Estimates for ideal, clean interfaces

With ML-predicted r²SCAN+rVV10, we obtain for P-3m1 Zr5Te6(11-20) on Fm-3m SrCl2(110) (remark: this method failed a lab check: work of separation) a W_sep of 0.58 J/m^2.

With ML-predicted r²SCAN+rVV10, we obtain for orthorhombic SrSn(010) deposited on trigonal SrGeTeO6(0001) (remark: this method failed a lab check: work of separation) a W_sep of 1.19 J/m^2.